These calculated values have been blurred a little, so none is exact

4H-SiC (P63mc), Si on C's site next to interstitial O by approximate hybrid DFT (HSE06) (remark: the host may rearrange around Si_C–O_i(+4); Si_C–O_i(+4) may not be converged) => (4+/2+) charge transition level above the VBM 0.34 eV
β-Si3N4 (P63/m), Mg on Si's site next to a vacancy of N by approximate hybrid DFT (HSE06) => (-/2-) charge transition level above the VBM 4 eV